Estimates from a network trained on simulations for materials that may not exist

ML-HSE06 run on Y8Sc23CrO48 (space group P2) finished: high-frequency dielectric constant = 3.91
ML-HSE06 run on Y2CdS4 (space group Fd-3m) finished: high-frequency dielectric constant = 5.26
ML-HSE06 run on BeCdGe2As4 (space group I-4) finished: high-frequency dielectric constant = 11.9
ML-r2SCAN run on Hg3Si2O7 (space group I4/mmm) finished: high-frequency dielectric constant = 5.04
ML-r2SCAN run on K5As3O10 (space group P2_12_12_1) finished: electronic contribution to the dielectric constant from r2SCAN = 2.44
ML-r2SCAN and r2SCAN+rVV10 run on Ac3AsS3 (space group R3c) finished: high-frequency dielectric constant = 8.0
ML-HSE06 run on KLi2VCl6 (space group R-3) finished: high-frequency dielectric constant = 2.78
ML-HSE06 run on CaV2S(PS4)2 (space group Pccm) finished: high-frequency dielectric constant = 5.56
ML-r2SCAN run on K2CaThF8 (space group I-4m2) finished: electronic contribution to the dielectric constant from r2SCAN = 2.20
ML-HSE06, on the structure from r2SCAN run on CdBeS2 (space group Pna2_1) finished: HSE06 electronic dielectric constant = 5.12
ML-r2SCAN run on Rb3Nb3Zn4NiO14 (space group Pc) finished: electronic contribution to the dielectric constant from r2SCAN = 3.71
ML-r2SCAN run on RbTeF5 (space group Pnma) finished: electronic contribution to the dielectric constant from r2SCAN = 2.17